Task: estimate the ML-r2SCAN with HSE06's shift result for amorphous Si63B12S25 (remark: a learned potential made the glass; this method failed a lab check).
Answer: predicted Tauc band gap 1.48 eV

Task: estimate the ML-r2SCAN with HSE06's shift result for amorphous SiTiOxNy (Si:Ti = 66:34, O:N = 58:42) (remark: a learned potential made the glass; this method failed a lab check).
Answer: predicted Tauc band gap 3.47 eV